Surrogate-model predictions

| Crystal | Symmetry | Case | Method | Remark | Result |
|---|---|---|---|---|---|
| wurtzite zinc(II) oxide | P63mc | nearest-neighbor Cu_Zn–Sb_Zn pair | ML-DFT-HSE06 | shallow levels aren't counted | transition level ε(+2/+1) measured from the VBM 1.77 eV |
| hexagonal La2O3 | P-3m1 | C on La's site next to Mn on La's site | ML-predicted DFT-HSE06 | - | pair binding energy for C_La^{•} + Mn_La^{••} → (C_La–Mn_La)^{•••} (positive = bound) 0.8 eV |
| beta-Ga2O3 | C2/m | La on Ga's site next to Mg on Ga's site | estimated DFT-HSE06 | - | pair binding energy for neutral defects (positive = bound) 0.38 eV |
| SiC | P63mc | Ru migration by the vacancy mechanism, 4H, on Si's site, paired with a vacancy of Si, charge 0 | surrogate DFT-HSE06 | - | migration barrier 5.15 eV |
| anatase (titania) | - | nearest-neighbor Ge_Ti–Mn_Ti pair | estimated DFT-HSE06 | - | pair binding energy for neutral defects (positive = bound) 0.04 eV |
| monoclinic zirconium dioxide | P21/c | nearest-neighbor Ba_Zr–Mg_Zr pair | ML-predicted DFT-HSE06 | - | pair binding energy for Ba_Zr^{×} + Mg_Zr′′ → (Ba_Zr–Mg_Zr)′′ (positive = bound) 1.54 eV |
| wurtzite gallium(III) nitride | - | nearest-neighbor Mo_Ga–V_N pair | ML-predicted DFT-HSE06 | - | pair binding energy for Mo_Ga^{×} + V_N^{×} → (Mo_Ga–V_N)^{×} (positive = bound) 1.94 eV |
| zincblende zinc(II) selenide | F-43m | Zr interstitial migration, q=0 | estimated DFT-HSE06 | - | migration barrier 1.34 eV |
| tetragonal stannous oxide | - | nearest-neighbor Mg_Sn–Si_O pair | ML-estimated DFT-HSE06 | - | pair binding energy for neutral defects (positive = bound) 1.8 eV |
| cubic scandia | Ia-3 | nearest-neighbor La_Sc–H_i pair | ML-estimated DFT-HSE06 | shallow levels aren't counted | transition level ε(+1/-1) measured from the VBM 3.7 eV |
| diamond cubic silicon | Fd-3m | nearest-neighbor Au_Si–Au_Si pair | ML-DFT-HSE06 | - | pair binding energy for Au_Si′ + Au_Si^{×} → (Au_Si–Au_Si)′ (positive = bound) 1.57 eV |
| diamond-cubic germanium | Fd-3m | P interstitial migration, q=-1 | ML-DFT-HSE06 | - | migration barrier 0.66 eV |